Formula; Symmetry; Functional; Static dielectric constant
monoclinic CaTiGeO5; C2/c; ML-r2SCANh; 47.2
orthorhombic NaTlPtO4; Imma; ML-r2SCAN and HSE06; 9.5
Li4(BH4)(AlH2)3; I213; ML-DFT (r2SCAN); 10.3
monoclinic Ag2GdScS4; P2/m; ML-DFT (r2SCAN); 21.4
monoclinic InGa2P3; Cc; ML-DFT (r2SCAN); 11.9
cubic KCu3S2; Fd-3m; ML-r2SCAN and r2SCAN+rVV10; 7.5
rhombohedral B3PrO6; R-3; ML-DFT (r2SCAN); 8.0
hexagonal CsNiI3; P63/mmc; ML-r2SCAN+U+rVV10 and HSE06; 7.8
monoclinic LaBiO4; C2/c; ML-DFT (r2SCAN); 19.0
TmLuNiO4; Pbca; ML-r2SCAN+U and HSE06; 15.8
trigonal Bi3ThO5N; P-3m1; ML-hybrid DFT (HSE06); 44.3
orthorhombic Rb2VO3; Cmce; ML-r2SCAN+U, with HSE06's ε∞; 7.8
triclinic Mn3Sb4V6O24; P-1; ML-r2SCAN+U+rVV10, with HSE06's ε∞; 16.4
tetragonal CsTlGeF6; I-42m; ML-DFT (r2SCAN); 9.5
monoclinic KHf4Cd2BiO12; P2/c; ML-DFT (r2SCAN); 22.3
monoclinic SrTm8Ti7O32; P2/c; ML-DFT (r2SCAN); 19.1
Gd2Ti3Cu5O14; C2/m; ML-r2SCAN+U+rVV10 and HSE06; 40.4
monoclinic In2SiS5; C2/c; ML-hybrid DFT (HSE06); 13.4
Ca2YGa3ZrSi2O14; C2; ML-hybrid DFT (HSE06); 17.0
cubic AgAl5Se8; F-43m; ML-DFT (r2SCAN); 11.9
orthorhombic SmAgUO5; Pbca; ML-DFT (r2SCAN); 16.3
Na5WSbS8; Cm; ML-DFT (r2SCAN); 8.1
cubic FePtP6; Pn-3; ML-DFT (r2SCAN); 24.5
orthorhombic Cs2MnTe2; Ibam; ML-r2SCAN+rVV10 and HSE06; 7.0